Surrogate-model predictions for known or invented materials (not simulated directly)

When the Sr0.5Pb0.5Zr0.25Ti0.75O3/La0.5Y0.5ScO3 interface (substrate: Sr0.5Pb0.5Zr0.25Ti0.75O3(001)) is calculated with an ML model of a dielectric-dependent hybrid + SOC (remark: this method failed a lab check), the valence band lineup (Sr0.5Pb0.5Zr0.25Ti0.75O3 measured from La0.5Y0.5ScO3) is 0.9 eV.

We ran an ML model of a dielectric-dependent hybrid + SOC on the AgNbO3/AgTaO3 interface (substrate: KTaO3(001)) (remark: this method failed a lab check) and found that its valence band lineup (AgNbO3 measured from AgTaO3) is 0.2 eV.

When the CaSnO3/LaAl0.75Y0.25O3 interface (substrate: Ba0.5Pb0.5SnO3(001)) is calculated with an ML model of a dielectric-dependent hybrid + SOC (remark: this method failed a lab check), the valence band lineup (CaSnO3 measured from LaAl0.75Y0.25O3) is -0.7 eV.

When the La0.5Bi0.5Al0.75Sc0.25O3/LaScO3 interface (substrate: PbTiO3(001)) is calculated with an ML model of a dielectric-dependent hybrid + SOC (remark: this method failed a lab check), the valence band lineup (La0.5Bi0.5Al0.75Sc0.25O3 measured from LaScO3) is 0.2 eV.

We ran an ML model of a dielectric-dependent hybrid + SOC on the SrZr0.25Hf0.75O3/Sr0.5Pb0.5SnO3 interface (substrate: Ba0.5Pb0.5SnO3(001)) (remark: this method failed a lab check) and found that its valence band lineup (SrZr0.25Hf0.75O3 measured from Sr0.5Pb0.5SnO3) is -0.8 eV.

We ran an ML model of a dielectric-dependent hybrid + SOC on the LaAl0.25Sc0.75O3/BaTiO3 interface (substrate: Ba0.5Pb0.5Sn0.5Ti0.5O3(001)) (remark: this method failed a lab check) and found that its valence band lineup (LaAl0.25Sc0.75O3 measured from BaTiO3) is -0.3 eV.

When Na0.5Ag0.5TaO3/NaTaO3 on NaTa0.75Nb0.25O3(001) is calculated with an ML model of a dielectric-dependent hybrid + SOC (remark: this method failed a lab check), the valence band lineup (Na0.5Ag0.5TaO3 measured from NaTaO3) is 0.9 eV.

When β-Al0.75Ga1.25O3/β-Al1.25In0.25Ga0.5O3 on β-Al0.5Ga1.5O3(−201) is calculated with an ML model of a dielectric-dependent hybrid + SOC (remark: this method failed a lab check), the valence band lineup (β-Al0.75Ga1.25O3 measured from β-Al1.25In0.25Ga0.5O3) is 0.0 eV.

When the SrHf0.5Ti0.5O3/Ba0.5Sr0.5HfO3 interface (substrate: SrTiO3(001)) is calculated with an ML model of a dielectric-dependent hybrid + SOC (remark: this method failed a lab check), the valence band lineup (SrHf0.5Ti0.5O3 measured from Ba0.5Sr0.5HfO3) is 0.2 eV.

We ran an ML model of a dielectric-dependent hybrid + SOC on the Ba0.5Ca0.5ZrO3/Ba0.5Pb0.5ZrO3 interface (substrate: Sr0.5Pb0.5Hf0.75Sn0.25O3(001)) (remark: this method failed a lab check) and found that its valence band lineup (Ba0.5Ca0.5ZrO3 measured from Ba0.5Pb0.5ZrO3) is -1.0 eV.

We ran an ML model of a dielectric-dependent hybrid + SOC on the β-Al1.25In0.25Ga0.5O3/β-(In0.125Ga0.875)2O3 interface (substrate: β-Al1.5In0.25Ga0.25O3(001)) (remark: this method failed a lab check) and found that its valence band lineup (β-Al1.25In0.25Ga0.5O3 measured from β-In0.25Ga1.75O3) is -0.3 eV.

We ran an ML model of a dielectric-dependent hybrid + SOC on the β-(Al0.625Ga0.375)2O3/β-(Al0.75Ga0.25)2O3 interface (substrate: β-Ga2O3(−201)) (remark: this method failed a lab check) and found that its valence band lineup (β-Al1.25Ga0.75O3 measured from β-Al1.5Ga0.5O3) is 0.1 eV.

When the β-AlGaO3/β-Sc1.25In0.25Ga0.5O3 interface (substrate: β-Al1.5In0.5O3(001)) is calculated with an ML model of a dielectric-dependent hybrid + SOC (remark: this method failed a lab check), the valence band lineup (β-AlGaO3 measured from β-Sc1.25In0.25Ga0.5O3) is -0.1 eV.

When Ba0.5Pb0.5TiO3/LaGa0.75In0.25O3 on BaTiO3(001) is calculated with an ML model of a dielectric-dependent hybrid + SOC (remark: this method failed a lab check), the valence band lineup (Ba0.5Pb0.5TiO3 measured from LaGa0.75In0.25O3) is 0.9 eV.

We ran an ML model of a dielectric-dependent hybrid + SOC on the Ba0.5Sr0.5Hf0.25Sn0.75O3/CaSnO3 interface (substrate: SrSnO3(001)) (remark: this method failed a lab check) and found that its valence band lineup (Ba0.5Sr0.5Hf0.25Sn0.75O3 measured from CaSnO3) is 0.1 eV.

We ran an ML model of a dielectric-dependent hybrid + SOC on the β-Al1.25In0.25Ga0.5O3/β-AlIn0.5Ga0.5O3 interface (substrate: β-Ga2O3(−201)) (remark: this method failed a lab check) and found that its valence band lineup (β-Al1.25In0.25Ga0.5O3 measured from β-AlIn0.5Ga0.5O3) is -0.4 eV.

When the BaSnO3/KTa0.25Nb0.75O3 interface (substrate: PbHfO3(001)) is calculated with an ML model of a dielectric-dependent hybrid + SOC (remark: this method failed a lab check), the valence band lineup (BaSnO3 measured from KTa0.25Nb0.75O3) is -0.6 eV.

When the Ba0.5Sr0.5Zr0.5Sn0.5O3/Ba0.5Pb0.5Zr0.5Hf0.5O3 interface (substrate: Ba0.5Pb0.5Zr0.5Hf0.5O3(001)) is calculated with an ML model of a dielectric-dependent hybrid + SOC (remark: this method failed a lab check), the valence band lineup (Ba0.5Sr0.5Zr0.5Sn0.5O3 measured from Ba0.5Pb0.5Zr0.5Hf0.5O3) is -0.9 eV.

When the Sr0.5Pb0.5Hf0.75Sn0.25O3/SrHfO3 interface (substrate: SrTiO3(001)) is calculated with an ML model of a dielectric-dependent hybrid + SOC (remark: this method failed a lab check), the valence band lineup (Sr0.5Pb0.5Hf0.75Sn0.25O3 measured from SrHfO3) is 1.2 eV.

When the Ba0.5Pb0.5Ti0.75Ge0.25O3/KTaO3 interface (substrate: AgSbO3(001)) is calculated with an ML model of a dielectric-dependent hybrid + SOC (remark: this method failed a lab check), the valence band lineup (Ba0.5Pb0.5Ti0.75Ge0.25O3 measured from KTaO3) is 1.1 eV.

We ran an ML model of a dielectric-dependent hybrid + SOC on the Ca0.5Pb0.5Zr0.5Hf0.5O3/KNbO3 interface (substrate: SrTiO3(001)) (remark: this method failed a lab check) and found that its valence band lineup (Ca0.5Pb0.5Zr0.5Hf0.5O3 measured from KNbO3) is 1.2 eV.

When the β-Al1.25In0.25Ga0.5O3/β-Al0.25In0.5Ga1.25O3 interface (substrate: β-AlGaO3(−201)) is calculated with an ML model of a dielectric-dependent hybrid + SOC (remark: this method failed a lab check), the valence band lineup (β-Al1.25In0.25Ga0.5O3 measured from β-Al0.25In0.5Ga1.25O3) is -0.5 eV.

We ran an ML model of a dielectric-dependent hybrid + SOC on the K0.5Na0.5NbO3/PbSnO3 interface (substrate: Y0.5Bi0.5Ga0.25Lu0.75O3(001)) (remark: this method failed a lab check) and found that its valence band lineup (K0.5Na0.5NbO3 measured from PbSnO3) is -0.3 eV.

We ran an ML model of a dielectric-dependent hybrid + SOC on the KTa0.5Nb0.5O3/Sr0.5Pb0.5SnO3 interface (substrate: BiSc0.25In0.75O3(001)) (remark: this method failed a lab check) and found that its valence band lineup (KTa0.5Nb0.5O3 measured from Sr0.5Pb0.5SnO3) is -0.3 eV.

We ran an ML model of a dielectric-dependent hybrid + SOC on the β-(Al0.75In0.25)2O3/β-Al0.5In0.25Ga1.25O3 interface (substrate: β-AlGaO3(−201)) (remark: this method failed a lab check) and found that its valence band lineup (β-Al1.5In0.5O3 measured from β-Al0.5In0.25Ga1.25O3) is -0.2 eV.

We ran an ML model of a dielectric-dependent hybrid + SOC on AgTaO3/KTa0.25Nb0.75O3 on SrTiO3(001) (remark: this method failed a lab check) and found that its valence band lineup (AgTaO3 measured from KTa0.25Nb0.75O3) is 0.6 eV.

We ran an ML model of a dielectric-dependent hybrid + SOC on KTaO3/BaZr0.75Hf0.25O3 on Ba0.5Pb0.5TiO3(001) (remark: this method failed a lab check) and found that its valence band lineup (KTaO3 measured from BaZr0.75Hf0.25O3) is 0.1 eV.

We ran an ML model of a dielectric-dependent hybrid + SOC on the β-(In0.125Ga0.875)2O3/β-AlIn0.25Ga0.75O3 interface (substrate: β-Ga2O3(010)) (remark: this method failed a lab check) and found that its valence band lineup (β-In0.25Ga1.75O3 measured from β-AlIn0.25Ga0.75O3) is 0.0 eV.

When β-Al0.5In0.25Ga1.25O3/β-Al0.75In0.25GaO3 on β-Al1.25Ga0.75O3(010) is calculated with an ML model of a dielectric-dependent hybrid + SOC (remark: this method failed a lab check), the valence band lineup (β-Al0.5In0.25Ga1.25O3 measured from β-Al0.75In0.25GaO3) is 0.1 eV.

When the BaHf0.5Ti0.5O3/SrZrO3 interface (substrate: BaHf0.5Ti0.5O3(001)) is calculated with an ML model of a dielectric-dependent hybrid + SOC (remark: this method failed a lab check), the valence band lineup (BaHf0.5Ti0.5O3 measured from SrZrO3) is 0.5 eV.

When the β-(Al0.625Ga0.375)2O3/β-Ga2O3 interface (substrate: β-Al0.25Ga1.75O3(001)) is calculated with an ML model of a dielectric-dependent hybrid + SOC (remark: this method failed a lab check), the valence band lineup (β-Al1.25Ga0.75O3 measured from β-Ga2O3) is -0.2 eV.

We ran an ML model of a dielectric-dependent hybrid + SOC on the Ba0.5Pb0.5HfO3/PbSnO3 interface (substrate: La0.5Bi0.5Al0.25Sc0.75O3(001)) (remark: this method failed a lab check) and found that its valence band lineup (Ba0.5Pb0.5HfO3 measured from PbSnO3) is 0.1 eV.